# Predictions of a model fitted to DFT for known or invented materials

Crystal  Space group  System  Functional  Remark  Result
Hf4PtO2  Cmcm  (100) surface  ML-r2SCAN  -  vacuum work function 3.43 eV
Bi2NiSiS6  Pnma, orthorhombic  substitutional Al impurity at the Ni site (Al_{Ni})  ML-HSE06  further charges may be stable  donor level (+/0) above Ev 1.76 eV
Be3H5Br  Cmcm, orthorhombic  -  ML-r2SCAN  -  effective hole mass 1.65 mₑ
BaZn3O4  Cmmm  at 300 K  ML-r2SCAN  -  lattice thermal conductivity without isotope scattering 2.88 W/(m·K)
K4Rb2Li6Zr3O12  F222, orthorhombic  -  ML-HSE06  -  estimated VBM–CBM gap 5.26 eV
ScTa7V7Ni11Pd36  P3m1, trigonal  -  ML-r2SCAN  -  G-modulus 82 GPa
MnP4O12  P21/c, monoclinic  (011) surface plane  ML-r2SCAN  -  ionization potential (IP) 8.65 eV
fergusonite-type YVO4  -  (110) surface plane, from the bulk band edges  ML-r2SCAN  -  ionization potential (IP) 6.00 eV